Compound	Theory	Remark	Vt shift [V]
SiO2/HfO2 (amorphous, oxide dipole layer with Pa/Y = 75/25)	ML-DFT (r2SCAN)	a learned potential made the glass; this method failed a lab check; the HfO2 is largely crystalline	-0.178
amorphous SiO2/HfO2 with an oxide layer of 75% Ho and 25% Zr	ML-DFT (r2SCAN)	a learned potential made the glass; this method failed a lab check; the HfO2 is largely crystalline	-0.278
a-SiO2/a-HfO2 (Ra oxide layer)	ML-DFT (r2SCAN)	a learned potential made the glass; this method failed a lab check; the HfO2 is largely crystalline	-1.120
amorphous SiO2/HfO2 with an oxide layer of 75% Ac and 25% Al	ML-DFT (r2SCAN)	a learned potential made the glass; this method failed a lab check; the HfO2 is largely crystalline	-0.480
SiO2/HfO2 (amorphous, oxide dipole layer with Ac/Mo = 75/25)	ML-DFT (r2SCAN)	a learned potential made the glass; this method failed a lab check; the HfO2 is largely crystalline	-0.528
SiO2/HfO2 (amorphous, oxide dipole layer with Sc/Hg = 75/25)	ML-DFT (r2SCAN)	a learned potential made the glass; this method failed a lab check; the HfO2 is largely crystalline	-0.488
SiO2/HfO2 (amorphous, oxide dipole layer with Mo/Ge = 75/25)	ML-DFT (r2SCAN)	a learned potential made the glass; this method failed a lab check; the HfO2 is largely crystalline	-0.200
SiO2/HfO2 (amorphous, oxide dipole layer with Sn/P = 75/25)	ML-DFT (r2SCAN)	a learned potential made the glass; this method failed a lab check; the HfO2 is largely crystalline	-0.159
amorphous SiO2/HfO2 with an oxide layer of Sm, at 3.6×10¹⁴ cations/cm²	ML-DFT (r2SCAN)	a learned potential made the glass; this method failed a lab check; the HfO2 is largely crystalline	-0.492
SiO2/HfO2 (amorphous, oxide dipole layer with P/Sc = 50/50)	ML-DFT (r2SCAN)	a learned potential made the glass; this method failed a lab check; the HfO2 is largely crystalline	-0.279
SiO2/HfO2 (amorphous, oxide dipole layer with Lu/Ta = 50/50)	ML-DFT (r2SCAN)	a learned potential made the glass; this method failed a lab check; the HfO2 is largely crystalline	-0.075
amorphous SiO2/HfO2 gate stack with 10.9×10¹⁴ cations/cm² in its NbO_x dipole layer	ML-DFT (r2SCAN)	a learned potential made the glass; this method failed a lab check; the HfO2 is largely crystalline	-0.238
SiO2/HfO2 (amorphous, oxide dipole layer with U/Mo = 75/25)	ML-DFT (r2SCAN)	a learned potential made the glass; this method failed a lab check; the HfO2 is largely crystalline	-0.253
SiO2/HfO2 (amorphous, oxide dipole layer with Th/Ti = 50/50)	ML-DFT (r2SCAN)	a learned potential made the glass; this method failed a lab check; the HfO2 is largely crystalline	-0.218
amorphous SiO2/HfO2 with an oxide layer of 75% Sn and 25% La	ML-DFT (r2SCAN)	a learned potential made the glass; this method failed a lab check; the HfO2 is largely crystalline	-0.196
SiO2/HfO2 (amorphous, oxide dipole layer with Ba/Li = 50/50)	ML-DFT (r2SCAN)	a learned potential made the glass; this method failed a lab check; the HfO2 is largely crystalline	-1.199
SiO2/HfO2 (amorphous, oxide dipole layer with W/Ti = 50/50)	ML-DFT (r2SCAN)	a learned potential made the glass; this method failed a lab check; the HfO2 is largely crystalline	-0.177
a-SiO2/a-HfO2 (oxide layer: 50% In + 50% Ce, 10.9×10¹⁴ cations/cm²)	ML-DFT (r2SCAN)	a learned potential made the glass; this method failed a lab check; the HfO2 is largely crystalline	-0.342
amorphous SiO2/HfO2 gate stack with 10.9×10¹⁴ cations/cm² in its SrO_x dipole layer	ML-DFT (r2SCAN)	a learned potential made the glass; this method failed a lab check; the HfO2 is largely crystalline	-1.148
amorphous SiO2/HfO2 with an oxide layer of 50% Cs and 50% C, at 3.6×10¹⁴ cations/cm²	ML-DFT (r2SCAN)	a learned potential made the glass; this method failed a lab check; the HfO2 is largely crystalline	-1.534
SiO2/HfO2 (amorphous, oxide dipole layer with C/Ge = 50/50)	ML-DFT (r2SCAN)	a learned potential made the glass; this method failed a lab check; the HfO2 is largely crystalline	-0.340
SiO2/HfO2 (amorphous, oxide dipole layer with Tl/Ti = 75/25)	ML-DFT (r2SCAN)	a learned potential made the glass; this method failed a lab check; the HfO2 is largely crystalline	-0.995
SiO2/HfO2 (amorphous, oxide dipole layer with Al/Gd = 75/25)	ML-DFT (r2SCAN)	a learned potential made the glass; this method failed a lab check; the HfO2 is largely crystalline	-0.046
SiO2/HfO2 (amorphous, oxide dipole layer with U/La = 50/50)	ML-DFT (r2SCAN)	a learned potential made the glass; this method failed a lab check; the HfO2 is largely crystalline	-0.330